{"formula": "amorphous Zr25.2Mg19O29.1N26.8", "xc": "ML-r2SCAN+rVV10", "remark": "a learned potential made the glass", "Young's modulus [GPa]": 136}
{"formula": "monoclinic K2Cu2UTe4", "sg": "Cm", "xc": "ML-r2SCAN+rVV10", "enthalpy of formation [eV atom⁻¹]": -0.84}